TiN(001) on KMgF3(110) (cubic perovskite structure) by ML-r2SCAN+rVV10 -> interfacial spacing d 2.1 Å
Cs2 Mg1 Pu1 S6 (Fm-3m) by ML-r2SCAN shifted to the HSE06 gap -> long-wavelength refractive index 2.8
Ca2Y(CO3)2F3 (Pbcn) by ML-DFT (r2SCAN) -> ionic dielectric constant 6
GeTe (germanium telluride) (Pnma) by ML-r2SCAN+rVV10 -> phonon free energy at 1000 K -514 meV/atom
non-crystalline Ta2O5-SnO2-K2O-TiO2 (molar ratio 29:48.3:9:13.8) by ML-r2SCAN+rVV10 (remark: a learned potential made the glass) -> average bond length 2.14 Å
Ca4 O11 Sc2 Si2 (C2), phosphorus incorporated on the silicon sublattice (PSi), Δμ at the growth limit of lowest defect ΔH_f by ML-r2SCAN with HSE06 band edges (remark: further charges may be stable) -> ΔE_f(q = +1) with the Fermi energy at the VBM -3.3 eV
Rh2InSi (Pmmn) by ML-DFT (r2SCAN) -> average interband ε₂ between 800 and 2500 nm 25
Sr4Te3S (P2/c) by ML-r2SCAN+rVV10 and r2SCAN -> intensity of the strongest IR band 342 km/mol
La1 P2 Se6 Tl1 (P21/c) by ML-r2SCAN+rVV10 and r2SCAN -> wavenumber of the most intense infrared band 439 cm-1
Mn1 Nb1 Ni1 (Amm2) by ML-DFT (r2SCAN) -> magnetization 0.27 T
Ba6SmZnAsO17 (R-3m) by ML-r2SCAN+rVV10 and r2SCAN -> intensity of the strongest IR band 3297 km/mol
Cl15 F20 Nb9 Sc6 Se5 (I4/mmm) by ML-r2SCAN with spin–orbit coupling -> electronic band gap at the r2SCAN+SOC level 0.9 eV
Ag4 Na4 S9 Ti2 (P4bm) by ML-r2SCAN+rVV10 shifted to the HSE06 gap -> ideal solar conversion efficiency of a 0.5 micron thick PV cell without phonon-assisted absorption 20 %
Ag3 Cd2 In1 (P-3m1) by ML-DFT (r2SCAN) -> optical reflectivity R at 650 nm 70 %
Mg3TaIr4 (R-3m) by ML-DFT (r2SCAN) -> average interband ε₂ between 800 and 2500 nm 22
F4 La2 S1 (R-3m) by ML-DFT (r2SCAN) -> predicted band-gap deformation potential dE_g/d ln V -4.7 eV